Task: estimate the ML-RPBE result for the (0001) surface of Ge3Te4 (space group R-3m).
Answer: adsorption energy of H by RPBE 0.6 eV

Q: What does ML-RPBE give for Ni2Al2Si(0001) surface (space group P-3m1, No. 164)?
A: The adsorption energy of H by RPBE is -0.3 eV.